## CrNi2 (P-3m1)
ML-r2SCAN results
reflectivity at 450 nm: 61.6 %

## RhMgSr$_2$La (P4/mmm, No. 123)
ML-r2SCAN results
reflectivity at 450 nm: 45.7 %

## CaSr3Nb8 (R3m)
ML-r2SCAN results
reflectivity at 450 nm: 55.0 %

## Pt$_4$Mg$_2$Nb (Cm, No. 8)
ML-r2SCAN results
reflectivity at 450 nm: 54.8 %

## MgNiLa$_2$ (P2$_1$/m, No. 11)
ML-r2SCAN results
reflectivity at 450 nm: 52.8 %

## Al$_{16}$Ni$_3$Y$_4$ (P4/mmm, No. 123)
ML-r2SCAN results
reflectivity at 450 nm: 56.4 %

## Ge6HgSe2 (P-62m)
ML-r2SCAN results
reflectivity at 450 nm: 52.6 %

## ZnAuCoSc (F$\bar{4}$3m, No. 216)
ML-r2SCAN results
reflectivity at 450 nm: 48.7 %

## InZnTi$_6$Ta$_4$C$_5$ (P2/m, No. 10)
ML-r2SCAN results
reflectivity at 450 nm: 46.7 %

## Ga$_7$Ag$_5$Sb$_3$Au$_{24}$ (C2, No. 5)
ML-r2SCAN results
reflectivity at 450 nm: 65.6 %

## Pt$_3$Mg$_3$Sr (P6$_3$/m, No. 176)
ML-r2SCAN results
reflectivity at 450 nm: 50.1 %

## Ag6SnSb (Pmm2)
ML-r2SCAN results
reflectivity at 450 nm: 62.2 %